Surrogate-model predictions

* HfSiO4 [I41/amd], Sc on Si's site next to a vacancy of Si: ML-predicted DFT-HSE06 (remark: shallow levels aren't counted) trap level Et − Ev (-/0) 1.45 eV
* β-Ga2O3, complex formed by oxygen-site selenium and gallium-site strontium: estimated DFT-HSE06 (remark: shallow levels aren't counted) trap level Et − Ev (-/+) 2.04 eV
* wurtzite ZnO [P6_3mc, #186], complex formed by zinc-site silver and a zinc monovacancy: ML-DFT-HSE06 (remark: shallow levels aren't counted) trap level Et − Ev (-/0) 0.87 eV
* wurtzite GaN [P63mc], Mo on Ga's site next to Sn on Ga's site: ML-predicted DFT-HSE06 (remark: shallow levels aren't counted) trap level Et − Ev (2+/3+) 1.05 eV
* InGaZnO4 [P2/m, #10], complex formed by indium-site boron and gallium-site tin, alloy with ordered site occupancy: ML-estimated DFT-HSE06 (remark: shallow levels aren't counted) trap level Et − Ev (+/2+) 0.02 eV
* HfO2 [Pca2_1, #29], hafnium divacancy: estimated DFT-HSE06 (remark: shallow levels aren't counted) trap level Et − Ev (4-/2-) 2.13 eV
* α-quartz SiO2 [P3_221, #154], complex formed by oxygen-site iodine and silicon-site zinc: estimated DFT-HSE06 (remark: shallow levels aren't counted) trap level Et − Ev (+/2+) 0.83 eV
* diamond cubic Si [Fd-3m], interstitial Cr next to interstitial F: ML-estimated DFT-HSE06 (remark: shallow levels aren't counted) trap level Et − Ev (0/2+) 0.24 eV
* anatase (TiO2), complex formed by titanium-site aluminum and titanium-site iron: ML-estimated DFT-HSE06 (remark: shallow levels aren't counted) trap level Et − Ev (0/+) 0.9 eV
* 3C-GaP, complex formed by gallium-site calcium and hydrogen at an interstitial site: ML-estimated DFT-HSE06 (remark: shallow levels aren't counted) trap level Et − Ev (2-/0) 1.89 eV
* α-Al2O3, complex formed by aluminum-site lithium and sodium at an interstitial site: estimated DFT-HSE06 (remark: shallow levels aren't counted) trap level Et − Ev (-/0) 1.1 eV
* rutile GeO2 [P4_2/mnm, #136], complex formed by germanium-site beryllium and fluorine at an interstitial site: ML-DFT-HSE06 (remark: shallow levels aren't counted) trap level Et − Ev (2-/-) 2.02 eV
* cubic Y2O3 [Ia-3], Na on Y's site next to interstitial Mn: ML-predicted DFT-HSE06 (remark: shallow levels aren't counted) trap level Et − Ev (2-/-) 4.4 eV
* 2H-AlN, complex formed by aluminum-site calcium and aluminum-site tungsten: estimated DFT-HSE06 (remark: shallow levels aren't counted) trap level Et − Ev (0/+) 3 eV
* zinc-blende InP, complex formed by phosphorus-site iodine and indium-site zirconium: ML-DFT-HSE06 (remark: shallow levels aren't counted) trap level Et − Ev (+/3+) 0.79 eV
* m-ZrO2, complex formed by zirconium-site germanium and zirconium-site indium: surrogate DFT-HSE06 (remark: shallow levels aren't counted) trap level Et − Ev (3-/-) 3.89 eV